{"formula": "2L-NiSO3", "xc": "ML-r²SCAN+rVV10", "remark": "this method failed a lab check", "work of separation [J/m²]": 0.326}
{"formula": "bilayer FeSe2", "xc": "ML-r²SCAN+rVV10", "remark": "this method failed a lab check", "work of separation [J/m²]": 0.422}
{"formula": "2L-TaF4", "xc": "ML-r²SCAN+rVV10", "remark": "this method failed a lab check", "work of separation [J/m²]": 0.444}
{"formula": "bilayer LaSe3", "xc": "ML-r²SCAN+rVV10", "remark": "this method failed a lab check", "work of separation [J/m²]": 0.343}
{"formula": "2L-CdBi2Te4", "xc": "ML-r²SCAN+rVV10", "remark": "this method failed a lab check", "work of separation [J/m²]": 0.308}
{"formula": "bilayer CuC6N6H4O2", "xc": "ML-r²SCAN+rVV10", "remark": "this method failed a lab check", "work of separation [J/m²]": 0.263}
{"formula": "2L-Pt2TlSe3", "xc": "ML-r²SCAN+rVV10", "remark": "this method failed a lab check", "work of separation [J/m²]": 0.478}
{"formula": "bilayer TaSe2I2", "xc": "ML-r²SCAN+rVV10", "remark": "this method failed a lab check", "work of separation [J/m²]": 0.233}
{"formula": "2L-GeS", "xc": "ML-r²SCAN+rVV10", "remark": "this method failed a lab check", "work of separation [J/m²]": 0.461}
{"formula": "2L-Ga5P2Te4", "xc": "ML-r²SCAN+rVV10", "remark": "this method failed a lab check", "work of separation [J/m²]": 0.291}
{"formula": "2L-HfTe3", "xc": "ML-r²SCAN+rVV10", "remark": "this method failed a lab check", "work of separation [J/m²]": 0.381}
{"formula": "2L-GeAs2", "xc": "ML-r²SCAN+rVV10", "remark": "this method failed a lab check", "work of separation [J/m²]": 0.319}
{"formula": "2L-CsC3H3N3", "xc": "ML-r²SCAN+rVV10", "remark": "this method failed a lab check", "work of separation [J/m²]": 0.241}
{"formula": "2L-V2NiSe4", "xc": "ML-r²SCAN+rVV10", "remark": "this method failed a lab check", "work of separation [J/m²]": 0.375}
{"formula": "2L-Nb2GeTe4", "xc": "ML-r²SCAN+rVV10", "remark": "this method failed a lab check", "work of separation [J/m²]": 0.328}
{"formula": "2L-Nb2Te", "xc": "ML-r²SCAN+rVV10", "remark": "this method failed a lab check", "work of separation [J/m²]": 0.520}
{"formula": "2L-PtI5", "xc": "ML-r²SCAN+rVV10", "remark": "this method failed a lab check", "work of separation [J/m²]": 0.282}
{"formula": "2L-ReTe2", "xc": "ML-r²SCAN+rVV10", "remark": "this method failed a lab check", "work of separation [J/m²]": 0.338}
{"formula": "bilayer Cr2Te2S", "xc": "ML-r²SCAN+rVV10", "remark": "this method failed a lab check", "work of separation [J/m²]": 0.352}
{"formula": "2L-MoCu2Se4", "xc": "ML-r²SCAN+rVV10", "remark": "this method failed a lab check", "work of separation [J/m²]": 0.316}
{"formula": "bilayer AlTe3", "xc": "ML-r²SCAN+rVV10", "remark": "this method failed a lab check", "work of separation [J/m²]": 0.293}
{"formula": "2L-Sb2S2O", "xc": "ML-r²SCAN+rVV10", "remark": "this method failed a lab check", "work of separation [J/m²]": 0.352}
{"formula": "2L-NbTi2Te2", "xc": "ML-r²SCAN+rVV10", "remark": "this method failed a lab check", "work of separation [J/m²]": 0.396}
{"formula": "2L-TiPSe", "xc": "ML-r²SCAN+rVV10", "remark": "this method failed a lab check", "work of separation [J/m²]": 0.420}
{"formula": "2L-Nb2Se3", "xc": "ML-r²SCAN+rVV10", "remark": "this method failed a lab check", "work of separation [J/m²]": 0.373}
{"formula": "2L-CuSeO3", "xc": "ML-r²SCAN+rVV10", "remark": "this method failed a lab check", "work of separation [J/m²]": 0.345}
{"formula": "2L-V2NiSe6", "xc": "ML-r²SCAN+rVV10", "remark": "this method failed a lab check", "work of separation [J/m²]": 0.365}
{"formula": "bilayer AgTe2Br", "xc": "ML-r²SCAN+rVV10", "remark": "this method failed a lab check", "work of separation [J/m²]": 0.343}
{"formula": "2L-Ta2Ni3Te5", "xc": "ML-r²SCAN+rVV10", "remark": "this method failed a lab check", "work of separation [J/m²]": 0.354}
{"formula": "2L-PbBr4O12", "xc": "ML-r²SCAN+rVV10", "remark": "this method failed a lab check", "work of separation [J/m²]": 0.417}
{"formula": "bilayer CoSbS4", "xc": "ML-r²SCAN+rVV10", "remark": "this method failed a lab check", "work of separation [J/m²]": 0.310}
{"formula": "2L-PdTeS2", "xc": "ML-r²SCAN+rVV10", "remark": "this method failed a lab check", "work of separation [J/m²]": 0.510}